AlGaN₂(0001̄)–Ta₃B₄ interface
functional: ML-r2SCAN meta-GGA
interface energy: 1.14 J/m^2

laffittite (HgAgAsS₃)
functional: ML-r2SCAN meta-GGA
ε_s: 18.1

amorphous Zr74Mg26 oxide
functional: ML-r²SCAN+rVV10
remark: a learned potential made the glass
gravimetric density: 5.04 g cm⁻³

ordered GeSe₀.₇₅S₀.₂₅ (P1̄, no. 2), N on the Se site (NSe)
functional: ML-r²SCAN+rVV10 with HSE06 band edges
remark: further charges may be stable
transition level ε(0/−) measured from the VBM: 0.13 eV

amorphous Zr78La22 oxynitride with 22% N
functional: ML-r²SCAN+rVV10
remark: a learned potential made the glass
formation energy: -3.22 eV atom⁻¹

ScBiLa₂O₆ (101̄1) (R3̄, no. 148)
functional: ML-RPBE
carbon adsorption energy calculated with the RPBE functional: 4.30 eV

BaScCr2O8 (P-3m1)
functional: ML-HSE06 hybrid DFT
predicted E_g: 0.00 eV

Bi₂AsS₂ (C2/m, no. 12)
functional: ML-r²SCAN+rVV10
direction-averaged phonon thermal conductivity of the isotopically pure crystal at 300 K from the Boltzmann transport equation with r2SCAN: 2.10 W/m·K

IrRh₄Ta₅ (P4/mmm, no. 123)
functional: ML-r2SCAN meta-GGA
formation energy: -0.53 eV atom⁻¹

interface of β-Al₀.₂₅In₀.₂₅Ga₁.₅O₃ with β-AlInₓGa₁₋ₓO₃ (x = 0.25), coherently strained to (010)-oriented β-Al₀.₇₅Ga₁.₂₅O₃
functional: an ML model of a dielectric-dependent hybrid + spin-orbit coupling
remark: this method failed a lab check
conduction band offset of β-AlIn₀.₂₅Ga₀.₇₅O₃ with respect to β-Al₀.₂₅In₀.₂₅Ga₁.₅O₃: 0.66 eV

Zr–Ta–Ti–O glass (19.4 at.% Zr, 9.2 at.% Ta, 3.2 at.% Ti and 68.2 at.% O)
functional: ML-r2SCAN meta-GGA
remark: a learned potential made the glass
zero-frequency dielectric constant: 22.7

FeSr₂C (Immm, no. 71)
functional: ML-r2SCAN meta-GGA
modulus of rigidity: 18.8 GPa